Surrogate-model predictions for possibly hypothetical materials (not calculations).

- R3m MoS2(0001) on C2/m Zn2V2O7(111): ML-r²SCAN+rVV10 with HSE06 band edges hole barrier from MoS<sub>2</sub> into Zn<sub>2</sub>V<sub>2</sub>O<sub>7</sub> 2.3 eV
- C2/c LiTa3O8(110) on I4/mmm Sr4As2O(001): ML-r²SCAN+rVV10 with HSE06 band edges hole barrier from LiTa<sub>3</sub>O<sub>8</sub> into Sr<sub>4</sub>As<sub>2</sub>O -4.3 eV
- LaOCl(001) on Ca<sub>4</sub>As<sub>2</sub>O(001): ML-r²SCAN+rVV10 with HSE06 band edges hole barrier from LaOCl into Ca<sub>4</sub>As<sub>2</sub>O -4.0 eV
- I41/amd HfSiO4(100) on Pm-3m SrTiO3(100): ML-r²SCAN+rVV10 with HSE06 band edges hole barrier from HfSiO<sub>4</sub> into SrTiO<sub>3</sub> -1.0 eV